* CdPdF4 [I4/mcm]: ML-DFT (r2SCAN) static permittivity 6.53